Estimated by a model fitted to DFT

{"formula": "R-3m PtCoO2(0001) on P-3m1 Sc2C(0001)", "xc": "ML-estimated r²SCAN+rVV10", "interface separation energy [J/m2]": 6.3}
{"formula": "Y(0001) on PbO(001) (litharge structure)", "xc": "ML-estimated r²SCAN+rVV10", "remark": "this method failed a lab check: a work of adhesion's change between two substrates", "work of interfacial separation per unit area [J/m2]": 0.7}